| Crystal | Symmetry | Functional | Remark | Result |
|---|---|---|---|---|
| amorphous Te-Ge-Sb (16 at.% Ge and 9 at.% Sb, balance Te) | - | ML-r²SCAN+D3 | a learned potential made the glass | predicted E_g (without band tails) 0.91 eV |
| GeSi8C9 | P63cm | ML-DD-r²SCANH with spin-orbit coupling | - | predicted E_gap 3.32 eV |
| monoclinic CuScW₂O₈ | #15 | ML-r²SCAN | - | E_form -2.43 eV per atom |
| amorphous SiO₂/HfO₂ stack with an oxide layer whose cations are 75% scandium and 25% radium | - | ML-r²SCAN | a learned potential made the glass; this method failed a lab check; the HfO2 is largely crystalline | ΔV_th -0.479 V |
| film of Sc₃Si₅ on InGaP₂(110) | - | ML-r²SCAN | - | interfacial energy 0.05 J m⁻² |
| trigonal RbZr₂S₃ | #164 | ML-r²SCAN | - | electron-phonon resistivity at 300 K 89 uOhm cm |
| La5Mg4Pd2 | Pbam | ML-r²SCAN | - | plasma energy 2.20 eV |
| monoclinic In₃SbS₄ | #11 | ML-HSE06 | - | high-frequency dielectric constant ε_∞ 8.8 |